Estimates, from a fitted model

For each compound: ML-estimated forbidden gap [eV]; ML-estimated melting temperature T_m [kelvin]; ML-estimated Debye temperature [K]; ML-estimated thermal conductivity λ [W/(cm K)]
TaTe3Cu3Se 1.60, 1268, 207, 0.0245
HoKS4Sn (space group P21) 2.54, 1239, 209, 0.0127
GeTe0.9Se0.1Co 0.33, 1213, 371, 0.0430
K0.99Cs0.01NbSe2 1.05, 1586, 296, 0.0333
SrAu(IO3)5 2.54, 745, 215, 0.0115
La4Te3O4 1.52, 1863, 245, 0.0300
Tl2Sn(BSe3)2 1.59, 829, 150, 0.0065
Na2CdGeS4 2.93, 1098, 236, 0.0152
KCeSe3Ni (space group Cmcm) 1.02, 1339, 184, 0.0125
Ti0.99Al0.01S2 0.78, 1438, 330, 0.057
ZnGeO2 3.13, 1212, 332, 0.0422
CsAs3Se2O12 4.24, 905, 297, 0.0207
Ag2SrSiTe4 1.13, 1090, 153, 0.0052
NaY(TeO3)2 3.88, 1186, 289, 0.0144
Ti0.85Ta0.15O2 2.70, 1965, 656, 0.0285
Ba2Sc0.95Al0.05TaO6 4.44, 2721, 487, 0.0455
Ca2HgAs2 0.85, 1383, 238, 0.0123
La0.3Tm0.7NO4 4.58, 1173, 340, 0.0231
InAs0.79S0.21 0.60, 1199, 227, 0.062
ZnC0.5Si0.5N2 4.29, 1479, 498, 0.051
AgH3Se2O6 4.03, 528, 230, 0.0092
KCl0.87Br0.13 7.88, 991, 220, 0.0353
hexagonal SmCd3P3 (space group P63/mmc) 0.87, 1325, 273, 0.0277
Al0.5Eu0.5NbO4 3.85, 1886, 494, 0.0292